Crystal & Space group & Theory & Remark & Highest Γ-point phonon frequency [cm^-1] \\
\hline
Ac3Ga5SnO14 & P321 & ML-r2SCANh & without LO-TO splitting & 775 \\
Rb9CaSc3Ga2Te13 & P4 & ML-r2SCAN+rVV10 & without LO-TO splitting & 273 \\
Y2Tl2Pd3S & R32 & ML-r²SCAN & without LO-TO splitting & 256 \\
Ba2BiOsO6 & R-3 & ML-r²SCAN & without LO-TO splitting & 726 \\
Li3Cr2HfS6 & I-4 & ML-r2SCAN+rVV10 & without LO-TO splitting & 386 \\
Sr4In2Te2Se5 & P4/mbm & ML-r2SCAN+rVV10 & without LO-TO splitting & 242 \\
TlMnScSe3 & Cmcm & ML-r2SCAN+rVV10 & without LO-TO splitting & 281 \\
NaNdO2 & C2/c & ML-r²SCAN & without LO-TO splitting & 491 \\